# Approximate values from a learned model (not calculations)

When a Mg_La center in La2O2S (lanthanum oxysulfide) (P-3m1) is calculated with ML-HSE06 (remark: further charges may be stable), the transition level ε(0/1-) measured from the VBM is 0.55 eV. When a H_O center in PdSeO3 (palladium selenite) (C2/m) is calculated with ML-r2SCAN+rVV10 with HSE06 band edges (remark: further charges may be stable), the transition level ε(0/1-) measured from the VBM is 1.71 eV. We ran ML-r2SCAN with HSE06 band edges on a Li_Cd center in Ag4CdS7Si2 (Cc) (remark: further charges may be stable) and found that its transition level ε(0/1-) measured from the VBM is 0.18 eV. We ran ML-r2SCAN with HSE06 band edges on an Al_Si center in As4Ga2SiZn (I-42m) (remark: further charges may be stable) and found that its transition level ε(0/1-) measured from the VBM is 0.01 eV. We ran ML-HSE06 on a C_As center in As2CsInZn (C2/m) (remark: further charges may be stable) and found that its transition level ε(0/1-) measured from the VBM is 0.08 eV. We ran ML-HSE06 on a Va_Li center in GeLi2SiTe4 (I-42m) (remark: further charges may be stable) and found that its transition level ε(0/1-) measured from the VBM is 0.08 eV. We ran ML-DD-RSH-CAM on a N_O center in BaMgO7Te2 (Ama2) (remark: further charges may be stable) and found that its transition level ε(0/1-) measured from the VBM is 3.15 eV. When a Va_Se center in Cu2SSe3Y2 (C2) is calculated with ML-r2SCAN with HSE06 band edges (remark: further charges may be stable), the transition level ε(0/1-) measured from the VBM is 1.82 eV. We ran ML-r2SCAN with HSE06 band edges on interstitial F in Gd2OSeF2 (P63/m) (remark: further charges may be stable) and found that its transition level ε(0/1-) measured from the VBM is 0.82 eV. We ran ML-DD-RSH-CAM on a Li_Mg center in MgGeO3 (magnesium metagermanate) (C2/c) (remark: further charges may be stable) and found that its transition level ε(0/1-) measured from the VBM is 2.42 eV. When a C_As center in BAs (boron arsenide) (F-43m) is calculated with ML-HSE06 (remark: further charges may be stable), the transition level ε(0/1-) measured from the VBM is 0.05 eV. We ran ML-HSE06 on a Va_P center in BeP4SnTl2 (I-42m) (remark: further charges may be stable) and found that its transition level ε(0/1-) measured from the VBM is 0.55 eV. We ran ML-r2SCAN with HSE06 band edges on a K_Ba center in BaGe3O10Sc2 (P21/m) (remark: further charges may be stable) and found that its transition level ε(0/1-) measured from the VBM is 1.35 eV. When Cl on S's site in Al2S3 (I41/amd) is calculated with ML-r2SCAN with HSE06 band edges (remark: further charges may be stable), the transition level ε(0/1-) measured from the VBM is 2.76 eV. When a Tb_Zr center in Hf3O8Zr (P1) is calculated with ML-r2SCAN with HSE06 band edges (remark: further charges may be stable; 4f levels left out), the transition level ε(0/1-) measured from the VBM is 0.76 eV. We ran ML-r2SCAN with HSE06 band edges on O vacancy in K2ZnV2O7 (P42/mnm) (remark: further charges may be stable) and found that its transition level ε(0/1-) measured from the VBM is 4.41 eV. When a Va_H center in C7H7MgNO6 (C2/c) is calculated with ML-r2SCAN with HSE06 band edges (remark: further charges may be stable), the transition level ε(0/1-) measured from the VBM is 3.03 eV. We ran ML-DD-RSH-CAM on a Mg_Y center in Y2Ge2O7 (yttrium pyrogermanate) (P21/c) (remark: further charges may be stable) and found that its transition level ε(0/1-) measured from the VBM is 2.59 eV. When an O_Sb center in Au3Sb4Y3 (I-43d) is calculated with ML-r2SCAN with HSE06 band edges (remark: further charges may be stable), the transition level ε(0/1-) measured from the VBM is 0.58 eV. We ran ML-r2SCAN with HSE06 band edges on Li on Ca's site in Ca2AgBiS4 (Fmm2) (remark: further charges may be stable) and found that its transition level ε(0/1-) measured from the VBM is 0.01 eV. We ran ML-DD-RSH-CAM on a vanadium interstitial in FeVO4 (iron vanadate) (Cmcm) (remark: further charges may be stable) and found that its transition level ε(0/1-) measured from the VBM is 3.71 eV. When Br on S's site in Be2TeS (I-42d) is calculated with ML-r2SCAN with HSE06 band edges (remark: further charges may be stable), the transition level ε(0/1-) measured from the VBM is 3.06 eV. When a Va_Si center in O6Si2Sn (C2/m) is calculated with ML-r2SCAN with HSE06 band edges (remark: further charges may be stable), the transition level ε(0/1-) measured from the VBM is 2.47 eV. We ran ML-HSE06 on a B_Ge center in Ga2GeTe (I-42d) (remark: further charges may be stable) and found that its transition level ε(0/1-) measured from the VBM is 0.00 eV. We ran ML-r2SCAN with HSE06 band edges on Co on Se's site in K3Sc6SeO5F9 (R-3) (remark: further charges may be stable) and found that its transition level ε(0/1-) measured from the VBM is 2.66 eV. When a Ca_O center in LiNa3O7P2 (C2221) is calculated with ML-DD-RSH-CAM (remark: further charges may be stable), the transition level ε(0/1-) measured from the VBM is 8.13 eV. We ran ML-r2SCAN with HSE06 band edges on Eu on W's site in Sr2MgWO6 (I4/m) (remark: further charges may be stable) and found that its transition level ε(0/1-) measured from the VBM is 1.34 eV. When an Al_Hf center in HfO2 (hafnium oxide) (P21/c) is calculated with ML-HSE06 (remark: further charges may be stable), the transition level ε(0/1-) measured from the VBM is 0.87 eV. When a N_C center in cubic diamond (carbon) is calculated with ML-r2SCAN with HSE06 band edges (remark: further charges may be stable), the transition level ε(0/1-) measured from the VBM is 4.58 eV. When Al on Ge's site in Sr2GeSe4 (Ama2) is calculated with ML-DD-RSH-CAM (remark: further charges may be stable), the transition level ε(0/1-) measured from the VBM is 0.81 eV. We ran ML-HSE06 on a B_Sn center in Au2K2S4Sn (P-1) (remark: further charges may be stable) and found that its transition level ε(0/1-) measured from the VBM is 0.73 eV.